Estimates for ideal, clean interfaces

Q: What does estimated r2SCAN+rVV10 give for a Nb5N6(0001) (P6_3/mcm)/GdGaO3(110) (Pnma) junction (remark: this method failed a lab check: work of separation)?
A: The work of separation is 2.81 J/m².